However they are worded, all statements below give machine-learned estimates of the named method's results, not calculations or measurements. Some random noise has been added.

For reference, the estimated HSE06 pair dissociation energy (energy needed to split the neutral pair into isolated neutral defects) for an extra Au atom between lattice sites immediately neighbouring Cu on a host lattice site in germanium is about 1.9 eV.
In estimated HSE06, the pair binding energy (neutral charge states, negative if unbound) associated with Sn at a site normally held by Si as a nearest neighbour of the vanadium-on-Si substitution in silicon is 0.6 eV.
Within the estimated HSE06 approximation, the pair dissociation energy (energy needed to split the neutral pair into isolated neutral defects) for La on a host lattice site and a single O interstitial side by side in Si (Fd-3m) takes the value 1.1 eV.
At the estimated HSE06 level, the neutral-pair binding energy for substitutional Zn on the Si site adjacent to substitutional Bi on the Si site in SiGe, ordered as zinc blende (the real alloy is random) is 1.5 eV.
